Machine-learning estimates, not calculations

Compound	Symmetry	Case	Method	Remark	Result
tetragonal SrTiO3	I4/mcm	Cl on O's site next to interstitial N	estimated HSE06	-	binding energy Eb ((Cl_O–Nᵢ)[0] from Cl_O[+] + Nᵢ[-], > 0 is attractive) -0.07 eV
m-HfO₂	-	K interstitial adjacent to an Ag dopant on a Hf site (Kᵢ–Ag_Hf)	surrogate HSE06	-	binding energy Eb ((Ag_Hf–Kᵢ)[-] from Ag_Hf[2-] + Kᵢ[+], > 0 is attractive) 1.27 eV
monoclinic ZrO2	P21/c	interstitial H next to interstitial Li	ML-predicted HSE06	-	binding energy Eb ((Hᵢ–Liᵢ)[0] from Hᵢ[-] + Liᵢ[+], > 0 is attractive) 0.53 eV
rhombohedral LiTaO₃	-	Wᵢ diffusion, q = +2	ML-r2SCAN	-	migration barrier 2.29 eV
ordered Hf₀.₅Zr₀.₅O₂	Pc, no. 7	Sc dopant on a Zr site adjacent to an As dopant on a Hf site (Sc_Zr–As_Hf), alloy with ordered site occupancy	ML-HSE06	-	binding energy Eb ((As_Hf–Sc_Zr)[2-] from As_Hf[-] + Sc_Zr[-], > 0 is attractive) 0.02 eV
4H-SiC	-	migration of the Sn_C–V_C pair, q = 0	surrogate HSE06	-	migration barrier 6.3 eV
tetragonal GeO₂	-	Mn interstitial adjacent to the Fe interstitial (Mnᵢ–Feᵢ)	ML-predicted HSE06	-	binding energy Eb ((Feᵢ–Mnᵢ)[2+] from Feᵢ[+] + Mnᵢ[+], > 0 is attractive) 0.44 eV
rock-salt TaC	-	migration of the Ge_C–V_C pair	ML-predicted r2SCAN	-	migration barrier 4.15 eV
α-Al₂O₃	R3̄c, no. 167	Cu interstitial adjacent to a Ti dopant on an Al site (Cuᵢ–Ti_Al)	estimated HSE06	-	binding energy Eb (Fermi level in the middle of the gap, > 0 is attractive) 0.4 eV
Si2N2O	Cmc21	Cl on O's site next to La on Si's site	ML-estimated HSE06	shallow levels aren't counted	(+/0) CTL below the CBM 5.59 eV
HfSiO₄	I4₁/amd, no. 141	K dopant on a Hf site adjacent to a F dopant on an O site (K_Hf–F_O)	estimated HSE06	shallow levels aren't counted	(2+/+) CTL above the VBM 0.38 eV
beta-Ga₂O₃	-	Ga interstitial adjacent to a Mo dopant on a Ga site (Gaᵢ–Mo_Ga)	ML-HSE06	-	binding energy Eb ((Mo_Ga–Gaᵢ)[5+] from Mo_Ga[2+] + Gaᵢ[3+], > 0 is attractive) -1.68 eV
wurtzite GaN	-	P dopant on a N site adjacent to a Cl dopant on a N site (P_N–Cl_N)	ML-estimated HSE06	-	binding energy Eb ((Cl_N–P_N)[0] from Cl_N[0] + P_N[0], > 0 is attractive) 0.1 eV
wurtzite AlN	-	Hfᵢ diffusion, q = +2	surrogate HSE06	-	migration barrier 2.05 eV
ceria (CeO₂)	-	Cr interstitial adjacent to a Ca dopant on a Ce site (Crᵢ–Ca_Ce)	estimated HSE06	-	binding energy Eb ((Ca_Ce–Crᵢ)[-] from Ca_Ce[2-] + Crᵢ[+], > 0 is attractive) 0.9 eV
beta-Si3N4	P63/m	Sn on Si's site next to Zr on Si's site	surrogate HSE06	-	binding energy Eb (neutral defects, > 0 is attractive) -0.09 eV
2H-WS₂	-	Sr dopant on a W site adjacent to an O dopant on a S site (Sr_W–O_S)	ML-HSE06	-	binding energy Eb ((O_S–Sr_W)[-] from O_S[0] + Sr_W[-], > 0 is attractive) 1.11 eV
zinc-blende ZnS	-	Siᵢ diffusion, q = 0	ML-predicted HSE06	-	migration barrier 0.82 eV
CuAu-I ordered In₀.₅Ga₀.₅As	P4̄m2, no. 115	Ti dopant on an In site adjacent to a Si dopant on a Ga site (Ti_In–Si_Ga), alloy with ordered site occupancy	ML-HSE06	-	binding energy Eb (Fermi level at the valence band maximum, > 0 is attractive) -0.29 eV
bulk 2H-WSe₂	-	Feᵢ diffusion, q = +3	ML-HSE06	-	migration barrier 1.09 eV
IGZO (InGaZnO₄)	No. 10	defect pair of a boron-on-zinc substitution and a rhenium-on-gallium substitution, ordered alloy	ML-estimated HSE06	-	binding energy Eb ((B_Zn–Re_Ga)[+] from B_Zn[+] + Re_Ga[0], > 0 is attractive) 0.3 eV
zircon-type ZrSiO₄	-	Ptᵢ diffusion, q = +2	estimated HSE06	-	migration barrier 1.1 eV
garnet Y₃Al₅O₁₂	-	Sᵢ diffusion, q = 0	ML-predicted r2SCAN	-	migration barrier 0.84 eV
diamond cubic Si	Fd3̄m, no. 227	Be interstitial adjacent to Pt on a lattice site (Beᵢ–Pt_Si)	estimated HSE06	shallow levels aren't counted	(2+/+) CTL above the VBM 0.16 eV
rhombohedral LaAlO3	R-3c	W on Al's site next to a vacancy of O	estimated HSE06	shallow levels aren't counted	(2+/+) CTL above the VBM 3.64 eV
fcc Rh	-	migration of the C_Rh–V_Rh pair	ML-r2SCAN	-	migration barrier 1.28 eV
zinc-blende BAs	-	Geᵢ diffusion, q = 0	ML-predicted r2SCAN	-	migration barrier 1.38 eV
zinc-blende AlAs	F4̄3m, no. 216	As monovacancy adjacent to an As monovacancy (V_As–V_As)	surrogate HSE06	shallow levels aren't counted	(0/2-) CTL above the VBM 1.58 eV
C	Fd-3m	Cl on C's site next to S on C's site	estimated HSE06	shallow levels aren't counted	(3+/2+) CTL above the VBM 0.94 eV
wurtzite ZnO	P6₃mc, no. 186	Sb dopant on a Zn site adjacent to a Li dopant on a Zn site (Sb_Zn–Li_Zn)	ML-estimated HSE06	shallow levels aren't counted	(2+/+) CTL above the VBM 1.98 eV
cuprite (Cu₂O)	-	Ta dopant on a Cu site adjacent to a Fe dopant on a Cu site (Ta_Cu–Fe_Cu)	ML-HSE06	shallow levels aren't counted	(+/0) CTL above the VBM 1.69 eV
cassiterite (SnO₂)	-	W dopant on a Sn site adjacent to a Ca dopant on a Sn site (W_Sn–Ca_Sn)	estimated HSE06	-	binding energy Eb (Fermi level in the middle of the gap, > 0 is attractive) 2.23 eV